ML-r2SCAN gives AuPb3 on SiGe(001) a γ_int of 0.66 J/m².

ML-HSE06+SOC gives the In₀.₆₈₇₅Ga₀.₃₁₂₅As₀.₀₆₂₅P₀.₉₃₇₅/InP interface, (001) orientation, at the in-plane lattice constant of InP (remark: this method failed a lab check) a ΔE_c (InP relative to In₀.₆₈₇₅Ga₀.₃₁₂₅As₀.₀₆₂₅P₀.₉₃₇₅) of -0.04 eV.

ML-r²SCAN+rVV10 gives amorphous silver-germanium-antimony-selenium (8 at.% Ag, 7 at.% Ge, 20 at.% Sb and 65 at.% Se) (remark: a learned potential made the glass) a formation energy per atom of -0.12 eV per atom.

ML-PBEsol gives the (010) surface of SrCaGa8Cu4PdPt in C2/m a surface energy γ of 1.07 J/m².

ML-r²SCAN+rVV10 gives a hexagonal YGa₂(0001)/orthorhombic HfSi(210) junction (remark: this method failed a lab check) an ideal work of separation of 2.55 J/m².

ML-r2SCAN predicts that Pd₂Ir₂MoCo₂Zn₂ in Pmmm, #47 has a compression modulus of 208 GPa.

ML-HSE06+SOC predicts that the Al₀.₅Ga₀.₅As₀.₂₅P₀.₇₅/AlGaAs (12.5% Al) interface, (001) orientation, at the in-plane lattice constant of Al₀.₅Ga₀.₅P (remark: this method failed a lab check) has a ΔE_v (Al₀.₅Ga₀.₅As₀.₂₅P₀.₇₅ relative to Al₀.₁₂₅Ga₀.₈₇₅As) of -0.72 eV.

ML-r²SCAN+rVV10 predicts that Pmmn Ag3Sn(100) on I41/amd TiO2(101) (remark: this method failed a lab check) has an ideal work of separation of 0.56 J/m².